Compound  Method  Remark  Mean cationic coordination number ⟨CN⟩
amorphous In71Mg16Si13 oxide  ML-r2SCAN+rVV10  a learned potential made the glass  5.29
amorphous Ti–Al–O (19.8 at.% Ti, 16.2 at.% Al and 64 at.% O)  ML-r2SCAN+rVV10  a learned potential made the glass  5.22
amorphous Hf–Zn–Ti–O (21.1 at.% Hf, 14.9 at.% Zn, 2.3 at.% Ti and 61.7 at.% O)  ML-r2SCAN+rVV10  a learned potential made the glass  5.55
amorphous Si36Zn36Ta18Zr10 oxide  ML-r2SCAN+rVV10  a learned potential made the glass  4.59